A fitted model's guesses for materials that may not exist (not simulated directly).

## HgO4Zn3 (P3m1)
ML-GW (G0W0@r2SCAN) results
estimated smallest direct band-gap energy Eg,dir: 1.01 eV

## Cs3O3PS (R3c)
ML-HSE results
estimated smallest direct band-gap energy Eg,dir: 4.88 eV

## Mn3O12Ti4 (Cmmm)
ML-HSE results
estimated smallest direct band-gap energy Eg,dir: 2.01 eV

## As8BaCdHg3Sr3Zn4 (P4/nmm)
ML-HSE results
estimated smallest direct band-gap energy Eg,dir: 0.46 eV

## GeO4Rb2Sr (I-4)
ML-HSE results
estimated smallest direct band-gap energy Eg,dir: 4.79 eV

## La3NTe3 (C2/m)
ML-HSE results
estimated smallest direct band-gap energy Eg,dir: 1.69 eV

## CaCl2F8 (P1)
ML-HSE results
estimated smallest direct band-gap energy Eg,dir: 5.37 eV

## Ba2CdF13Li2Ta (Cmmm)
ML-HSE results
estimated smallest direct band-gap energy Eg,dir: 7.32 eV

## In3MgN9SnY4 (Cc)
ML-r²SCAN results
estimated smallest direct band-gap energy Eg,dir: 1.43 eV

## AgLi3N4O12 (R32)
ML-HSE results
estimated smallest direct band-gap energy Eg,dir: 4.22 eV

## CaK2O2 (P-1)
ML-r2SCAN+rVV10 results
estimated smallest direct band-gap energy Eg,dir: 2.84 eV

## Li3Na3P2 (R-3m)
ML-HSE results
estimated smallest direct band-gap energy Eg,dir: 1.83 eV

## Au2S3Si (P21/c)
ML-r²SCAN results
estimated smallest direct band-gap energy Eg,dir: 2.02 eV

## FrKS (P4/nmm)
ML-HSE results
estimated smallest direct band-gap energy Eg,dir: 2.96 eV

## tetragonal double perovskite GaO6SbSr2
ML-HSE results
estimated smallest direct band-gap energy Eg,dir: 3.16 eV

## Gd2O11Si4 (C2/c)
ML-r²SCAN results
estimated smallest direct band-gap energy Eg,dir: 5.07 eV

## AgBe2GaTe4 (I-42m)
ML-HSE results
estimated smallest direct band-gap energy Eg,dir: 2.13 eV

## B6CaHfO18Sr6 (R-3)
ML-r²SCAN results
estimated smallest direct band-gap energy Eg,dir: 5.47 eV

## O4Ra2Si (Pnma)
ML-r²SCAN results
estimated smallest direct band-gap energy Eg,dir: 5.07 eV

## KGeF5 (C2/c)
ML-HSE results
estimated smallest direct band-gap energy Eg,dir: 8.01 eV

## BO7S2Tb (R-3c)
ML-r²SCAN results
remark: 4f levels left out
estimated smallest direct band-gap energy Eg,dir: 4.90 eV

## Ba2BiLiMg (Cmc21)
ML-r2SCAN+rVV10 results
estimated smallest direct band-gap energy Eg,dir: 0.48 eV

## NaLi2MnBr6 (P-1)
ML-HSE results
estimated smallest direct band-gap energy Eg,dir: 1.38 eV

## GaGeSb3Zn (P2221)
ML-r2SCAN+rVV10 results
estimated smallest direct band-gap energy Eg,dir: 0.21 eV